Values estimated by a neural network for materials that may not exist (not simulated directly).

RbAg2TlCl4 (P2/m) | ML-r2SCAN+rVV10 | hole mass 1.18 m_e
RbTl2ScCl6 (R-3, rhombohedral) | ML-r2SCAN+rVV10 | hole mass 3.17 m_e
CuRhSiS4 (Imma, orthorhombic) | ML-r2SCAN | hole mass 1.10 m_e
MnGe3Br2Cl6 (P-1) | ML-r2SCAN+U+rVV10 | hole mass 2.68 m_e
Rb2KCsBr4 (P2/m, monoclinic) | ML-r2SCAN+rVV10 | hole mass 3.5 m_e
Lu3AuO6 (P-1, triclinic) | ML-r2SCAN | hole mass 1.95 m_e
V3Sn2N9O24 (P-1, triclinic) | ML-r2SCAN+U+rVV10 | hole mass 11.7 m_e
Rb5PuO6 (C2/m, monoclinic) | ML-r2SCAN | hole mass 5.0 m_e
C2H8Cu2N8O8 (C2/c, monoclinic) | ML-r2SCAN+rVV10 | hole mass 10.3 m_e
BaFe2ThCl8 (Pmmm) | ML-r2SCAN+rVV10 | hole mass 21.2 m_e
CsNa2LaCl6 (R3) | ML-r2SCAN+rVV10 | hole mass 13.5 m_e
Cs2BiCuBr6 (Fm-3m) | ML-r2SCAN+rVV10 | hole mass 0.48 m_e
Cd4MnFe4Al6S20 (I-42m, tetragonal) | ML-r2SCAN | hole mass 7.6 m_e
C15H10O6Mg (P2/c) | ML-r2SCAN+rVV10 | hole mass 5.8 m_e
C13H12F3O5 (P-1, triclinic) | ML-r2SCAN+rVV10 | hole mass 11.9 m_e
GdLuAg6Cl12 (R-3, rhombohedral) | ML-r2SCAN+rVV10 | hole mass 2.74 m_e
Na3AlAs2 (C2/c) | ML-r2SCAN+rVV10 | hole mass 0.91 m_e
Ca2RuCl6 (C2/m, monoclinic) | ML-r2SCAN+rVV10 | hole mass 8.8 m_e
Rb2CsZnCl5 (I4/mcm, tetragonal) | ML-r2SCAN+rVV10 | hole mass 4.1 m_e
CuBPo2 (I-42d, tetragonal) | an ML model of a calculation of effective masses (r2SCAN on HSE06's structure, without spin-orbit coupling) | mean hole mass 0.254 mₑ
barium lithium orthosilicate (P6_3cm, hexagonal) | ML-r2SCAN+rVV10 | hole mass 3.00 m_e
NaRbH2F4 (I422, tetragonal) | ML-r2SCAN+rVV10 | hole mass 8.6 m_e
C12H14N4O6Zn (P-1, triclinic) | ML-r2SCAN | hole mass 9.9 m_e
PO2F (C2/c) | ML-r2SCAN | hole mass 6.9 m_e